Surrogate-model predictions

film of anti-ThCr2Si2-type Gd2BiO2(001) on tetragonal XeF2(101)
functional: ML-r2SCAN+rVV10
remark: this method failed a lab check: work of separation
work of separation: 6.2 J/m²

film of hexagonal Cd(10-11) on hexagonal TaB2(10-12)
functional: ML-r2SCAN+rVV10
work of separation: 2.6 J/m²

R-3c GaF3(10-14) on P4/nmm Ba2OTe(001)
functional: ML-r2SCAN+rVV10
work of separation: 0.5 J/m²

film of tetragonal Mo5Ge3(101) on C54 RuAl2(001)
functional: ML-r2SCAN+rVV10
remark: this method failed a lab check: work of separation
work of separation: 3.1 J/m²

Fm-3m Cu(100) on P4/mmm MnAl(001)
functional: ML-r2SCAN+rVV10
work of separation: 3.2 J/m²

CaMoO4(112)/Fe(110) interface
functional: ML-r2SCAN+rVV10
remark: this method failed a lab check: a work of adhesion's change between two substrates
work of separation: 1.1 J/m²

film of tetragonal Ti5Se4(110) on monoclinic YTaO4(11-1)
functional: ML-r2SCAN+rVV10
remark: this method failed a lab check: work of separation
work of separation: 0.9 J/m²

film of tetragonal TiAl3(101) on cubic TaC(100)
functional: ML-r2SCAN+rVV10
work of separation: 2.3 J/m²

film of hexagonal NbB2(10-11) on cubic LiI(110)
functional: ML-r2SCAN+rVV10
remark: this method failed a lab check: work of separation
work of separation: 0.6 J/m²

WSi2(101)/La(111) interface
functional: ML-r2SCAN+rVV10
remark: this method has passed no lab check, and failed one on pairs that react
work of separation: 3.1 J/m²

film of trigonal TiSe2(0001) on cubic Nb3Ge(111)
functional: ML-r2SCAN+rVV10
work of separation: 2.3 J/m²

Imma BaAg2(112) on P42/mnm RuO2(100)
functional: ML-r2SCAN+rVV10
work of separation: 2.4 J/m²

film of rhombohedral ZnCO3(10-14) on orthorhombic PbCl2(001)
functional: ML-r2SCAN+rVV10
work of separation: 0.5 J/m²

film of monoclinic LaTaO4(100) on rhombohedral SrCN2(01-12)
functional: ML-r2SCAN+rVV10
work of separation: 1.4 J/m²

Pnma CsPbBr3(010) on Pna21 MgGeN2(010)
functional: ML-r2SCAN+rVV10
work of separation: 0.7 J/m²

P-43m Cu3TaS4(110) on P21/c Ba2TiO4(10-1)
functional: ML-r2SCAN+rVV10
work of separation: 1 J/m²